compound	symmetry	theory	remark	predicted E_gap [eV]
ZnGa₅O₈	F4̄3m	ML-hybrid DFT (HSE06)	-	0.00
Pr₃Al₂V₃Te₈	Cc	ML-hybrid DFT (HSE06)	4f levels left out	1.14
YBi₃O₆	Pa3̄	ML-DD-RSH-CAM with spin-orbit coupling	-	4.27
RbTaWO₆	Ima2	ML-hybrid DFT (HSE06)	-	4.70
Tl₆Hf₂O₇	R3̄	ML-hybrid DFT (HSE06)	-	2.18
Eu₂NiWO₂S₂	P3m1	ML-hybrid DFT (HSE06)	-	0.19
Pb3MgSi2O8	P-3	ML-hybrid DFT (HSE06)	-	4.19
Sc₁₆NiSb₇Te₁₆	Cm	ML-hybrid DFT (HSE06)	-	0.00
RbAsF₆	P1	ML-hybrid DFT (HSE06)	-	8.04
CsS	P-1	ML-hybrid DFT (HSE06)	-	2.86
Ir(SH)S	R3m	ML-hybrid DFT (HSE06)	-	2.59
RbRuF4	Amm2	ML-hybrid DFT (HSE06)	-	2.37